Machine-learning estimates, not calculations

m-HfO2, Ca on Hf's site next to interstitial Mn | ML-HSE06 | neutral-state association energy: 5.23 eV
4H-SiC, Sb substituting for Si as a nearest neighbour of substitutional P on the C site | ML-HSE06 | binding energy (Fermi level at the conduction band's bottom): 0.18 eV